ML-r2SCAN meta-GGA predicts that monoclinic Ca3Y2P4 (#15) has a Debye temperature θD from the average phonon frequency of 366 K.
ML-r2SCAN+rVV10 shifted to the HSE06 gap gives monoclinic LiScBr4 (#10) a refractive-index anisotropy at 589 nm of 0.118.